Estimates, from a fitted model

Columns: ML-estimated formation enthalpy [eV/atom]; ML-estimated thermal expansion coefficient [ppm/K]; ML-estimated volume per atom [Å³]; ML-estimated heat conductivity [W/mK]
CoCd4Mg2Cl14: -1.50, 21.8, 24, 1.14
PtAs: -0.43, 10.7, 17.0, 19.8
Ag6W2S7: -0.32, 14.2, 22, 0.73
ScBi: -0.89, 12.3, 27, 22.9
Ag12As4S13: -0.16, 16.7, 21, 0.332
Ba0.9Cd0.1Se: -2.17, 15.2, 34, 1.50
CuSi2Ge: 0.00, 8.3, 17.6, 16.0
Pnna Sr2Sb3: -0.88, 16.1, 33, 1.39
ZnCuO2: -1.27, 8.6, 10.8, 6.4
I2K5S3Sb: -1.26, 34.0, 35, 0.63
R-3 Hg2GeTe4: -0.17, 10.8, 32, 0.64
Ba3Bi6SO14: -1.86, 15.8, 18.1, 0.95
BaTe6O13: -1.39, 16.4, 16.2, 1.28
ScI3: -1.40, 24.7, 38, 1.24
In3Te2: -0.29, 18.8, 31, 0.86
P63/mcm Gd5Sn3: -0.81, 13.0, 29, 1.68